Compound  Symmetry  Functional  Mean sound speed [km s⁻¹]
Ca(NH3)(BH4)2  I4/mmm, No. 139  ML-r²SCAN  3.53
SrAuZnIr2  I-4m2, No. 119  ML-r²SCAN  1.91
B8AtH12SeBr  Cc, No. 9  ML-r2SCAN+rVV10  1.55
SrVCoTeO8  Pmc2_1, No. 26  ML-r2SCAN+U  3.58
Ba4Ag2MgAl  R-3m, No. 166  ML-r²SCAN  1.69
CaYGa3OS6  P2_1, No. 4  ML-r²SCAN  3.31
Er2OS2  P6_3mc, No. 186  ML-r2SCAN+rVV10  2.80
NiHf3O8  R-3m  ML-r2SCAN+rVV10  3.42
Mn5Pa(PO4)6  P1  ML-r2SCAN+U  3.63
Pt6VPd  I4/mmm, No. 139  ML-r²SCAN  2.46
Ca2Ru3Sn  R-3m, No. 166  ML-r²SCAN  2.78
Ga2FeNi2Pt  P2_1/m, No. 11  ML-r²SCAN  2.53
P2CuB  Cmcm, No. 63  ML-r²SCAN  4.38
MgZn2Cr3Ni4Rh2  P-3m1, No. 164  ML-r²SCAN  3.36
Y8Ga2Fe3Se6O5  R3m  ML-r²SCAN  3.11
Li4Ca3(PO4)3Br  P-43n, No. 218  ML-r²SCAN  3.89